amorphous N46W54 / ML-r2SCAN meta-GGA (remark: a learned potential made the glass; the modulus is about 15% above a fully relaxed glass's) / Young's modulus: 225 GPa
amorphous W0.67Zr0.24Zn0.09O2.58 / ML-r2SCAN+rVV10 (remark: a learned potential made the glass) / density: 5.50 g/cm³